Estimates for ideal, clean interfaces

ML-predicted r2SCAN+rVV10 run on film of PdSb₂(111) on MgB₂(0001) finished: work of separation = 2.6 J/m²
ML-predicted r2SCAN+rVV10 run on film of Pa(110) on GaP(110) (remark: this method failed a lab check: work of separation) finished: work of separation = 2.38 J/m²
ML-predicted r2SCAN+rVV10 run on film of Nb₃B₂(110) on LaZn(110) finished: work of separation = 3.38 J/m²
ML-predicted r2SCAN+rVV10 run on film of YB₂(101̄1) on ScN(100) (remark: this method failed a lab check: work of separation) finished: work of separation = 1.49 J/m²
ML-predicted r2SCAN+rVV10 run on Fm-3m ScS(100) on Fd-3m LaPt2(100) finished: work of separation = 1.57 J/m²
ML-predicted r2SCAN+rVV10 run on film of MgAu(111) on BaSiO₃(001) (remark: this method failed a lab check: work of separation) finished: work of separation = 0.81 J/m²
ML-predicted r2SCAN+rVV10 run on film of Ni(100) on MnO(100) (remark: this method failed a lab check: work of separation) finished: work of separation = 1.6 J/m²
ML-predicted r2SCAN+rVV10 run on film of TaP(103) on Pd(110) finished: work of separation = 3.61 J/m²
ML-predicted r2SCAN+rVV10 run on film of Sn(101) on K₂PtCl₆(111) (remark: this method failed a lab check: work of separation) finished: work of separation = 0.41 J/m²
ML-predicted r2SCAN+rVV10 run on film of CuAl(101̄) on PdSi(101) finished: work of separation = 2.66 J/m²
ML-predicted r2SCAN+rVV10 run on I4/mcm Ir3Si(001) on Pnma NdRhO3(100) (remark: this method failed a lab check: work of separation) finished: work of separation = 3.11 J/m²
ML-predicted r2SCAN+rVV10 run on film of PdSb₂(100) on hexagonal NbN(101̄2) finished: work of separation = 2.72 J/m²
ML-predicted r2SCAN+rVV10 run on Fd-3m TiW(100) [bcc (100)] on Fm-3m TaN(100) finished: work of separation = 5.44 J/m²
ML-predicted r2SCAN+rVV10 run on film of ZrGe₂(021) on Sn(110) finished: work of separation = 1.37 J/m²
ML-predicted r2SCAN+rVV10 run on film of Ti(0001) on Ba₂BiSbO₆(101̄1) (remark: this method failed a lab check: work of separation) finished: work of separation = 3.13 J/m²
ML-predicted r2SCAN+rVV10 run on film of CuBS₂(101) on tetragonal HfO₂(001) finished: work of separation = 0.84 J/m²
ML-predicted r2SCAN+rVV10 run on film of BaO(100) on NaLuS₂(101̄4) finished: work of separation = 1.23 J/m²
ML-predicted r2SCAN+rVV10 run on R-3m B(10-11) on R-3c CaCO3(0001) finished: work of separation = 1.81 J/m²
ML-predicted r2SCAN+rVV10 run on film of Ag₃Sn(001) on RbErO₂(0001) (remark: this method failed a lab check: work of separation) finished: work of separation = 0.37 J/m²
ML-predicted r2SCAN+rVV10 run on film of Ti₂O₃(112̄0) on TaRu(101) finished: work of separation = 3.7 J/m²
ML-predicted r2SCAN+rVV10 run on I4/mcm CoSn2(110) on P63mc BeO(0001)B (remark: this method failed a lab check: work of separation) finished: work of separation = 1.3 J/m²
ML-predicted r2SCAN+rVV10 run on film of Pt(110) on SrSi₆N₈(110) (remark: this method failed a lab check: work of separation) finished: work of separation = 3.35 J/m²
ML-predicted r2SCAN+rVV10 run on film of KMgH₃(110) on MgAl₂O₄(110) finished: work of separation = 1.91 J/m²
ML-predicted r2SCAN+rVV10 run on film of TaB(001) on InPO₄(001) (remark: this method failed a lab check: work of separation) finished: work of separation = 2.83 J/m²
ML-predicted r2SCAN+rVV10 run on film of Pd₇Se₄(010) on LaRh(010) finished: work of separation = 2.62 J/m²
ML-predicted r2SCAN+rVV10 run on LaAlO₃(112̄0) (rhombohedral perovskite type) with a RuAl(110) overlayer (remark: this method failed a lab check: a work of adhesion's change between two substrates) finished: work of separation = 1.69 J/m²
ML-predicted r2SCAN+rVV10 run on film of SnSb₂Te₄(0001) on YOF(0001) finished: work of separation = 0.23 J/m²
ML-predicted r2SCAN+rVV10 run on film of Zr(0001) on SnSe₂(0001) (remark: this method failed a lab check: work of separation) finished: work of separation = 3.36 J/m²
ML-predicted r2SCAN+rVV10 run on film of MnGa(001) on TiIr₃(111) finished: work of separation = 4.71 J/m²
ML-predicted r2SCAN+rVV10 run on film of SiC₂N₄(100) on BaZrO₃(100) finished: work of separation = 1.09 J/m²
ML-predicted r2SCAN+rVV10 run on film of Mo₃Ge(100) on CaMg₂N₂(101̄1) (remark: this method failed a lab check: work of separation) finished: work of separation = 2.18 J/m²
ML-predicted r2SCAN+rVV10 run on film of TmTl(111) on Nb₂GaC(0001) finished: work of separation = 3.08 J/m²